SrTi₀.₇₅Ge₀.₂₅O₃/Sr₀.₅Pb₀.₅SnO₃ heterojunction (substrate: Sr₀.₅Pb₀.₅HfO₃(001))
functional: an ML model of a dielectric-dependent hybrid + spin-orbit coupling
remark: this method failed a lab check
conduction band offset (Sr₀.₅Pb₀.₅SnO₃ relative to SrTi₀.₇₅Ge₀.₂₅O₃): 0.0 eV

La₀.₅Bi₀.₅AlO₃/Sr₀.₅Pb₀.₅Zr₀.₅Ti₀.₅O₃ heterojunction (substrate: KTa₀.₅Nb₀.₅O₃(001))
functional: an ML model of a dielectric-dependent hybrid + spin-orbit coupling
remark: this method failed a lab check
conduction band offset (Sr₀.₅Pb₀.₅Zr₀.₅Ti₀.₅O₃ relative to La₀.₅Bi₀.₅AlO₃): -0.1 eV

SrSnO₃/SrZr₀.₅Hf₀.₅O₃ heterojunction (substrate: PbHf₀.₂₅Sn₀.₇₅O₃(001))
functional: an ML model of a dielectric-dependent hybrid + spin-orbit coupling
remark: this method failed a lab check
conduction band offset (SrZr₀.₅Hf₀.₅O₃ relative to SrSnO₃): 2.1 eV

KNbO3/Ba0.5Ca0.5TiO3 on Ba0.5Sr0.5Sn0.25Ge0.75O3(001)
functional: an ML model of a dielectric-dependent hybrid + spin-orbit coupling
remark: this method failed a lab check
conduction band offset (Ba₀.₅Ca₀.₅TiO₃ relative to KNbO₃): 0.6 eV

CaHfO₃/CaSnO₃ heterojunction (substrate: La₀.₅Bi₀.₅ScO₃(001))
functional: an ML model of a dielectric-dependent hybrid + spin-orbit coupling
remark: this method failed a lab check
conduction band offset (CaSnO₃ relative to CaHfO₃): -2.3 eV

YLuO₃/KTa₀.₇₅Sb₀.₂₅O₃ heterojunction (substrate: LaScO₃(001))
functional: an ML model of a dielectric-dependent hybrid + spin-orbit coupling
remark: this method failed a lab check
conduction band offset (KTa₀.₇₅Sb₀.₂₅O₃ relative to YLuO₃): -2.9 eV

BaSn0.5Ge0.5O3/Sr0.5Pb0.5HfO3 on LaInO3(001)
functional: an ML model of a dielectric-dependent hybrid + spin-orbit coupling
remark: this method failed a lab check
conduction band offset (Sr₀.₅Pb₀.₅HfO₃ relative to BaSn₀.₅Ge₀.₅O₃): 3.3 eV

β-Al₀.₂₅In₀.₂₅Ga₁.₅O₃/β-(Al₀.₃₇₅Ga₀.₆₂₅)₂O₃ heterojunction (substrate: β-Al₀.₂₅Ga₁.₇₅O₃(2̄01))
functional: an ML model of a dielectric-dependent hybrid + spin-orbit coupling
remark: this method failed a lab check
conduction band offset (β-Al₀.₇₅Ga₁.₂₅O₃ relative to β-Al₀.₂₅In₀.₂₅Ga₁.₅O₃): 0.5 eV